Estimates from a network trained on simulations for known or invented materials (not first-principles results)

At the ML-r²SCAN+rVV10 level, amorphous In–Si–Se (16 at.% In, 53 at.% Si and 31 at.% Se) (remark: a learned potential made the glass) shows a Young's modulus of elasticity of 55 GPa.
According to ML-r²SCAN+rVV10, amorphous Si82Zr14Al4 oxide (remark: a learned potential made the glass) has a Young's modulus of elasticity of 67 GPa.